Estimated by a model fitted to DFT

crystal; method; remark; work per unit area to separate the interface into two free surfaces [J/m^2]
ZrS (001) on a monoclinic BiVO4 (010) substrate; ML-predicted r2SCAN+rVV10; this method failed a lab check: work of separation; 1.49